Estimates, from a fitted model

For each compound: ML-estimated band gap [electron volts]; ML-estimated volume modulus [GPa]; ML-estimated thermal conductivity [W/mK]
Cd₁₂Si₁₇B₈O₅₈ 5.35 130 3.0
Ba₂Zn₀.₁₅Ni₀.₈₅WO₆ 3.28 150 3.2
Rh₂FeBaSbO₇ 1.27 120 3.0
KCr5Se8 (C2/m) 0.75 56 1.8
CsGe₀.₄Sn₀.₆Br₃ 1.93 17 0.43
KAsBrCl₃ 3.21 11 0.56
Y₀.₉₇Sc₀.₀₃VO₄ 3.75 130 9
tetragonal In₂BaTe₄ (I-4) 1.52 21 0.72
Ba3Te3ClO8 3.71 42 1.2
cubic SrAs₂O₆ (Pa-3) 4.97 120 6.9
Ca₀.₆Mg₀.₄B₆ 1.34 160 16
Ce₀.₉La₀.₁In₃O₆ 2.82 160 3.5
AgAs2O6 1.81 120 7.9
VAg₂I₂.₇Br₀.₃O₁₁ 2.45 38 0.67
rhombohedral YCsS₂ (R-3m) 3.89 46 2.3
MoS₁.₄₇Se₀.₅₃ 1.81 55 38
Al₀.₈₅Ga₀.₁₅P 2.47 90 23
Al₀.₇₁Ga₀.₂₉As 2.18 74 18
CuAsO₃ 2.60 34 3.4
HgKPO₄ 3.83 54 1.6
Lu₀.₂₉Yb₀.₇₁VO₄ 3.68 140 4.2
Hg(SbS2)2 1.73 25 0.8
Y0.9Fe0.1CuOSe 2.01 90 1.9
Cu₃ScS₃ 1.14 80 1.5
Fe₂NdLaO₆ 2.06 170 4.0
Eu0.03Zn0.97S 3.54 75 9
InSe₂ 1.39 32 1.5
Sn0.92Ca0.08S 1.20 35 0.9
SrCdGeSe4 2.45 35 0.80
BaSr₁.₄Ca₀.₆Hf₂O₇ 5.25 140 1.9
Ca2Li3SbO6 5.02 100 3.1
Y₁₃Cs₉O₂₄ 4.92 80 2.0